Estimated by a model fitted to DFT

cubic YPd₃(100)/L-Mg₂NF(001) junction by ML-r2SCAN+rVV10 (remark: this method failed a lab check: work of separation) → W_sep 2.01 J m⁻²